compound  functional  remark  n-type SBH [eV]
Co2Si on GaAs(110)  ML-r2SCAN with HSE06 band edges  this method failed a lab check  0.50